formula	symmetry	theory	remark	result
amorphous Nb90Sc6Ni4 oxide	-	ML-r2SCAN+rVV10	a learned potential made the glass	ΔE$_f$ -2.87 eV/atom
PbHfO$_3$/SrSnO$_3$, strained to BaSn$_{0.5}$Ti$_{0.5}$O$_3$ (001)	-	an ML model of a dielectric-dependent hybrid+SOC	this method failed a lab check	valence band offset of PbHfO$_3$ with respect to SrSnO$_3$ 1.42 eV
KPrO2	R-3m	ML-r2SCANh	without LO-TO splitting	maximum zone-center phonon frequency (no LO-TO splitting) 443 cm⁻¹
Bi$_3$SnInMn$_4$	Cm	ML-r²SCAN	-	formation energy 0.01 eV/atom
CaRhF5	C2/c	ML-r²SCAN	-	m$_e$* 1.86 m0
a-SiO$_2$/(Eu,Na)O$_x$/a-HfO$_2$ (interlayer with Eu:Na = 50:50 and 10.9×10¹⁴ cations cm⁻²)	-	ML-r²SCAN	a learned potential made the glass; this method failed a lab check; the HfO2 is largely crystalline	ΔV$_T$ -1.084 V
Mg(0001)/ML BiOI	-	ML-r2SCAN+rVV10	-	unrelaxed work of separation W$_{sep}$ 0.25 J/m^2
Co in Pd at 900 K	-	ML-r²SCAN	-	free energy of grain boundary segregation -0.17 eV
H16C10SeSN2	I-42d	ML-r2SCAN and r2SCAN+rVV10	-	ε$_{inf}$ 2.98
(311)-oriented WTa$_7$Si$_{16}$ surface	P222	ML-RPBE	-	ΔE_N (RPBE) -0.77 eV
a-SiO$_2$–WO$_3$–B$_2$O$_3$ (72.8 mol% SiO$_2$, 18.5 mol% WO$_3$, 8.7 mol% B$_2$O$_3$)	-	ML-r²SCAN	a learned potential made the glass	static relative permittivity 4.57
Pd3Pb on AlGaAs2(001)	-	ML-r2SCAN with HSE06 band edges	this method failed a lab check	φ$_{Bn}$ 0.97 eV
amorphous Ti74Nb18Bi8 oxide	-	ML-r2SCAN+rVV10	a learned potential made the glass	ΔE$_f$ -3.09 eV/atom
cubic TlBr(110)/cubic SiGe(110) heterostructure	-	ML-r2SCAN+rVV10 with HSE06 band edges	-	valence band offset of TlBr with respect to SiGe -1.82 eV
strontium tellurate	I4$_1$/a	ML-HSE	-	static dielectric constant ε$_0$ 9.2
a-Ta$_2$O$_5$–SiO$_2$–TiO$_2$ (29.9 mol% Ta$_2$O$_5$, 57.1 mol% SiO$_2$, 13 mol% TiO$_2$)	-	ML-r²SCAN	a learned potential made the glass	formation energy E$_f$ -2.94 eV/atom